Surrogate-model predictions

4H-SiC, complex of Be substituting for Si and Ag at a site normally held by Si at nearest-neighbour separation by estimated HSE06 (remark: shallow levels aren't counted) → ε(-2/-3) referenced to the valence band edge 1.84 eV
HfO2 (space group Pca21), single Ni interstitial in the first coordination shell of one Zr atom in place of a host Hf atom by estimated HSE06 (remark: shallow levels aren't counted) → thermodynamic charge transition level (+4/+3) from the valence band 0.87 eV
hexagonal BN, nearest-neighbour configuration of the Re-on-B substitution and P at a site normally held by B by estimated HSE06 (remark: shallow levels aren't counted) → position of the -1/-2 level above the VBM 5.08 eV
sapphire (Al2O3), F replacing an O atom next to a Ni interstitial by surrogate HSE06 (remark: shallow levels aren't counted) → thermodynamic +2/+1 level above the valence band 3.72 eV